Estimates, from a fitted model

Each compound, then its ML-estimated highest zone-centre phonon frequency [cm⁻¹]
YbNi4P12 = 473
K5Zr4F21 = 592
Ca0.7Fe0.3O = 563
Dy2Si4Ru3 = 455
In2B(NO4)3 = 1747
AgZnO2 = 567
SrIr0.4Pt0.6O3 = 668
Cs3Be2F7 = 780
TaMnTe2 = 224
monoclinic VAgCl4O [P2_1/c] = 824
Ge0.98Co0.02 = 300
GdAlCo5Sb12Ir4 = 308
tetragonal YAsSe4 [I4_1/amd] = 289
Al2SnTe = 350
FeCoO4 = 733
TaAg3S4 = 405
Gd6TlAgS10 = 341
RbP3H2O9 = 2074
SrTa2 = 191
Rb2PdBr4 = 241
Nd0.97MnAsO0.89F0.11 = 420
Mn0.2CuRh0.8Se2 = 271
Rb2LiCl3 = 240
CoPd0.95Pt0.05O2 = 741
Li3La3S7 = 371
KLaS0.06Te1.94 = 159
Dy2Ta2O7 = 746
CuMg(CO3)2 = 1509
SrMgIn3.94La0.06O8 = 666
YGa3Al4O12 = 817
Hf4NiSi4 = 443
Fe1.46Bi0.54O3 = 804